Output of a DFT surrogate (not calculations):

compound  space group  functional  resistivity ρ at 300 K [μΩ-cm]
AlCu3Ge5Pt4  P-3m1  ML-r2SCAN meta-GGA  21.7
ZrAu2As2  P4/nmm  ML-r2SCAN meta-GGA  55